Q: What does ML-DFT-r2SCAN give for HfTiMo in Amm2?
A: The crystal binding energy relative to isolated atoms is 5.62 eV atom⁻¹.

Q: What does ML-DFT-r2SCAN give for VZn$_{5}$Au$_{2}$ in I4/mmm?
A: The crystal binding energy relative to isolated atoms is 2.47 eV atom⁻¹.

Task: estimate the ML-r2SCAN+rVV10 result for C4H8BrN5 in Cm.
Answer: crystal binding energy relative to isolated atoms 4.32 eV atom⁻¹

Q: What does ML-r2SCAN+rVV10 give for CuSn8Te14Pt15S8 in Pmn21?
A: The crystal binding energy relative to isolated atoms is 4.50 eV atom⁻¹.

Q: What does ML-r2SCAN+rVV10 give for Al2GeSiTe6 in R3?
A: The crystal binding energy relative to isolated atoms is 3.39 eV atom⁻¹.

Q: What does ML-r2SCAN+rVV10 give for Zn$_{3}$TiGa$_{4}$ in Pmmm?
A: The crystal binding energy relative to isolated atoms is 2.90 eV atom⁻¹.

Q: What does ML-r2SCAN+rVV10 give for CaCrSb in P4/nmm?
A: The crystal binding energy relative to isolated atoms is 3.60 eV atom⁻¹.

Q: What does ML-DFT-r2SCAN give for Nb$_{3}$V$_{3}$MoIrRh$_{6}$ in Pmma?
A: The crystal binding energy relative to isolated atoms is 6.11 eV atom⁻¹.

Q: What does ML-DFT-r2SCAN give for LiIn$_{2}$GaF$_{6}$ in Fm$\bar{3}$m?
A: The crystal binding energy relative to isolated atoms is 3.94 eV atom⁻¹.

Q: What does ML-DFT-r2SCAN give for Pd$_{5}$Rh$_{3}$ in I$\bar{4}$m2?
A: The crystal binding energy relative to isolated atoms is 4.53 eV atom⁻¹.

Task: estimate the ML-DFT-r2SCAN result for TiMo$_{7}$N$_{12}$ in Cm.
Answer: crystal binding energy relative to isolated atoms 5.65 eV atom⁻¹

Q: What does ML-DFT-r2SCAN give for V$_{3}$CrP$_{2}$S$_{4}$O$_{8}$ in P$\bar{1}$?
A: The crystal binding energy relative to isolated atoms is 5.16 eV atom⁻¹.

Q: What does ML-DFT-r2SCAN give for FrIr$_{4}$O$_{8}$ in C2/m?
A: The crystal binding energy relative to isolated atoms is 4.91 eV atom⁻¹.

Task: estimate the ML-DFT-r2SCAN result for Cu$_{6}$AmO$_{8}$Cl in Fm$\bar{3}$m.
Answer: crystal binding energy relative to isolated atoms 4.30 eV atom⁻¹

Q: What does ML-DFT-r2SCAN give for LaPt2Al9 in I41/amd?
A: The crystal binding energy relative to isolated atoms is 4.60 eV atom⁻¹.

Q: What does ML-DFT-r2SCAN give for Rh$_{6}$Sn$_{5}$B$_{2}$ in P$\bar{6}$2m?
A: The crystal binding energy relative to isolated atoms is 5.18 eV atom⁻¹.

Q: What does ML-r2SCAN+rVV10 give for KSb$_{2}$O$_{4}$ in Fd$\bar{3}$m?
A: The crystal binding energy relative to isolated atoms is 4.02 eV atom⁻¹.

Q: What does ML-DFT-r2SCAN give for LaUPt$_{4}$ in F$\bar{4}$3m?
A: The crystal binding energy relative to isolated atoms is 6.36 eV atom⁻¹.

Q: What does ML-DFT-r2SCAN give for Ti$_{2}$Co$_{2}$Cu$_{2}$RuRh in C2?
A: The crystal binding energy relative to isolated atoms is 5.08 eV atom⁻¹.

Task: estimate the ML-DFT-r2SCAN result for SrNi$_{4}$Cu$_{8}$ in I4/mmm.
Answer: crystal binding energy relative to isolated atoms 3.93 eV atom⁻¹

Q: What does ML-DFT-r2SCAN give for CaNa3Sb2 in C2/m?
A: The crystal binding energy relative to isolated atoms is 2.45 eV atom⁻¹.

Task: estimate the ML-r2SCAN+rVV10 result for KNaY4Ag2Se8 in Pm.
Answer: crystal binding energy relative to isolated atoms 4.67 eV atom⁻¹

Q: What does ML-DFT-r2SCAN give for TlMo$_{3}$N$_{5}$ in P$\bar{1}$?
A: The crystal binding energy relative to isolated atoms is 5.12 eV atom⁻¹.

Task: estimate the ML-DFT-r2SCAN result for Nb$_{4}$Mo$_{3}$Ir in Pmmm.
Answer: crystal binding energy relative to isolated atoms 6.48 eV atom⁻¹